Estimated by a model fitted to DFT

1. α-aluminum(III) oxide (R-3c), copper-copper pair (Cu_i–Cu_i): estimated HSE06 (remark: shallow levels aren't counted) charge-state transition level (3+/2+) referenced to the VBM 2.41 eV
2. m-zirconium(IV) oxide, chlorine-indium pair (Cl_O–In_Zr): ML-predicted HSE06 (remark: shallow levels aren't counted) charge-state transition level (4+/2+) referenced to the VBM 0.44 eV